Rough figures, taken from calculations and perturbed at random

## monoclinic HfO2, Si on Hf's site next to W on Hf's site
approximate HSE06 results
remark: some electrons of Si_Hf–W_Hf(-3) may be the host's own
E_C − ε(-3/-4): 0.55 eV

## Al2O3, Ge interstitial carrying total charge 0, corundum
approximate r2SCAN results
hopping barrier for long-range diffusion (within the (0 0 1) plane): 1.92 eV